# A fitted model's guesses for known or invented materials (not calculations)

Formula	Space group	Method	Universal anisotropy index
Ac2TlInSi2Pd4	R3m, No. 160	ML-r2SCAN meta-GGA	0.6
Mg2PtIn	P63/mmc, No. 194	ML-r2SCAN meta-GGA	0.4
SbSiTe4	C2/m, No. 12	ML-r2SCAN+rVV10	4
Ca2Pd4Zr3Si	P-4m2	ML-r2SCAN meta-GGA	0.5
Nb6BiSb	Pm-3, No. 200	ML-r2SCAN meta-GGA	0.3
Ag3Sn4	C2/m, No. 12	ML-r2SCAN meta-GGA	1.7
HoTi2CoSi4	P-3m1, No. 164	ML-r2SCAN meta-GGA	0.3
Ti2Ni3Sn2	R3m, No. 160	ML-r2SCAN meta-GGA	0.9